Estimates for ideal, clean interfaces

Task: estimate the estimated r2SCAN+rVV10 result for P21/c MoO2(010) on I4/mmm In(101).
Answer: work of separation 0.7 J m⁻²

Q: What does estimated r2SCAN+rVV10 give for YGe₃ (010) on an Ag (111) substrate?
A: The work of separation is 2 J m⁻².

Q: What does estimated r2SCAN+rVV10 give for V₂C (010) on an AgYTe₂ (100) substrate (remark: this method failed a lab check: work of separation)?
A: The work of separation is 2 J m⁻².

Task: estimate the estimated r2SCAN+rVV10 result for the interface between Au (111) and B-terminated ScB₂ (112̄1) (remark: this method has passed no lab check, and failed one on pairs that react).
Answer: work of separation 2.9 J m⁻²

Task: estimate the estimated r2SCAN+rVV10 result for HoMg (100) on a TiW (110) [bcc (110)] substrate.
Answer: work of separation 2.9 J m⁻²

Q: What does estimated r2SCAN+rVV10 give for SnWO₄ (010) on a ZrS₂ (0001) substrate?
A: The work of separation is 0.2 J m⁻².

Task: estimate the estimated r2SCAN+rVV10 result for Y₂Ge₂O₇ (001) on an AgSbF₆ (100) substrate.
Answer: work of separation 1.2 J m⁻²

Q: What does estimated r2SCAN+rVV10 give for Na₂S (111) on a BaCu₂S₂ (001) substrate?
A: The work of separation is 0.6 J m⁻².

Q: What does estimated r2SCAN+rVV10 give for PtSb (101̄1) on a SrAu₂O₄ (112) substrate (remark: this method failed a lab check: work of separation)?
A: The work of separation is 1.9 J m⁻².

Q: What does estimated r2SCAN+rVV10 give for Pb (100) on a RuIn₃ (001) substrate (remark: this method failed a lab check: work of separation)?
A: The work of separation is 1.3 J m⁻².

Task: estimate the estimated r2SCAN+rVV10 result for Rh (100) on a PtSi (100) substrate.
Answer: work of separation 4.3 J m⁻²

Task: estimate the estimated r2SCAN+rVV10 result for SrS (100) on a FeF₂ (001) substrate.
Answer: work of separation 1 J m⁻²

Task: estimate the estimated r2SCAN+rVV10 result for KPrO₂ (101̄4) on a HfSe₃ (001) substrate.
Answer: work of separation 0.7 J m⁻²

Q: What does estimated r2SCAN+rVV10 give for Pt (111) on a Ti₃Se₄ (101̄0) substrate?
A: The work of separation is 2.4 J m⁻².

Q: What does estimated r2SCAN+rVV10 give for Ti₂InN (0001) on a Co₂MnSi (111) substrate?
A: The work of separation is 4.9 J m⁻².

Task: estimate the estimated r2SCAN+rVV10 result for C2/c BiO2(100) on P-4m2 InGaP2(100) [zincblende (110)].
Answer: work of separation 1.4 J m⁻²

Task: estimate the estimated r2SCAN+rVV10 result for Co₂Si (001) on a TiAl₃ (101) substrate.
Answer: work of separation 4.6 J m⁻²

Task: estimate the estimated r2SCAN+rVV10 result for TiB₂ (0001) on a SnO (001) substrate (remark: this method failed a lab check: work of separation).
Answer: work of separation 1.9 J m⁻²

Task: estimate the estimated r2SCAN+rVV10 result for Al (100) on a Rb₂S (111) substrate (remark: this method failed a lab check: work of separation).
Answer: work of separation 0.3 J m⁻²

Q: What does estimated r2SCAN+rVV10 give for the interface between Ag (111) and B-terminated MgB₂ (0001) (remark: this method has passed no lab check, and failed one on pairs that react)?
A: The work of separation is 2.7 J m⁻².

Q: What does estimated r2SCAN+rVV10 give for HfB₂ (101̄1) on a LaSF (001) substrate (remark: this method failed a lab check: work of separation)?
A: The work of separation is 1.4 J m⁻².

Q: What does estimated r2SCAN+rVV10 give for the interface between Ir (001) and InTaO₄ (1̄11) (remark: this method failed a lab check: a work of adhesion's change between two substrates)?
A: The work of separation is 1.8 J m⁻².

Task: estimate the estimated r2SCAN+rVV10 result for MnIr (101) on a Ta (110) substrate.
Answer: work of separation 4.8 J m⁻²

Task: estimate the estimated r2SCAN+rVV10 result for Cmcm ScGe(001) on Cmcm TiSi2(010).
Answer: work of separation 2.4 J m⁻²